- SrZnCo(PO4)2 (#16): ML-r2SCAN+U m_h* 19.3 m_e
- magnesium iron rhodium oxide (Mg3FeRhO6) (#167): ML-r2SCAN+U m_h* 4.1 m_e
- rubidium barium tin phosphide (Rb4Ba2SnP4) (#198): ML-r2SCAN+rVV10 m_h* 4.0 m_e
- Rb3K(SeO4)2 (R-3): ML-DFT (r2SCAN) m_h* 16.9 m_e
- Cs6Ti4O15 (P-1): ML-r2SCAN+U m_h* 22.9 m_e
- SrInSiH (P3m1): ML-r2SCAN+rVV10 m_h* 0.33 m_e
- scandium indium tungsten oxide (ScIn7W16O48) (#5): ML-r2SCAN+U m_h* 6.4 m_e
- Sr4Zn2Ta2O11 (Cm): ML-DFT (r2SCAN) m_h* 1.21 m_e
- Tl2PuBr5Cl (I4mm): ML-r2SCAN+rVV10 m_h* 1.78 m_e
- ZnB2O4 (#62): ML-r2SCAN+rVV10, averaged at 300 K ⟨m_h*⟩ 2.69 m_e
- C10H8N2O3S (Pmmm): ML-r2SCAN+rVV10 m_h* 5.0 m_e
- thallium scandium neptunium sulfide (Tl2Sc2NpS6) (#12): ML-r2SCAN+rVV10 m_h* 2.25 m_e
- ordered AlAs0.5P0.5 (#26): ML-DFT (r2SCAN) m_h* 0.60 m_e
- Sc2Fe2CoAs2O10 (#162): ML-r2SCAN+U m_h* 15.5 m_e
- Rb2PuBr4F2 (#2): ML-r2SCAN+rVV10 m_h* 4.1 m_e
- CsMgMnCl6 (C2): ML-r2SCAN+U+rVV10 m_h* 9.5 m_e
- potassium calcium cobalt hydride (KCaCoH6) (#2): ML-DFT (r2SCAN) m_h* 45 m_e
- cesium francium tin fluoride (Cs2FrSn2F7) (#12): ML-DFT (r2SCAN) m_h* 1.39 m_e
- magnesium hafnium tungsten nitride (Mg15Hf16WN32) (#25): ML-DFT (r2SCAN) m_h* 2.20 m_e
- Zn3GaBi2RhO9 (R3m): ML-DFT (r2SCAN) m_h* 3.8 m_e
- C16H15N2O3Si (#2): ML-r2SCAN+rVV10 m_h* 9.3 m_e
- cesium niobium nickel sulfide (Cs2NbNiS4) (#70): ML-r2SCAN+rVV10 m_h* 13.3 m_e
- MnAl5ClF19 (#2): ML-DFT (r2SCAN) m_h* 13.4 m_e
- NH4AuMoSe4 (#82): ML-r2SCAN+rVV10 m_h* 1.51 m_e